Output of a DFT surrogate for materials that may not exist.

Sr3Li4Si2N6 (C2/m) was studied in ML-r2SCAN, quasi-harmonic to first order, where its mean linear thermal expansion at 300 K by r2SCAN equals 12.7 10⁻⁶/K.
A Ta_Sn center in SnMg2SiP4 (I-4) was studied in ML-DFT-HSE06 (remark: further charges may be stable), where its transition level above valence band (+1/0) equals 1.20 eV.